{"formula": "Ac2Mg3Ga6Cu6", "sg": "C2/m", "xc": "ML-r2SCAN", "spectral reflectance R(λ) at 450 nm [%]": 58.2}
{"formula": "ThY6CaCON6", "sg": "P4/mmm", "xc": "ML-r²SCAN+rVV10", "unscreened free-electron (Drude) plasma energy [eV]": 1.67}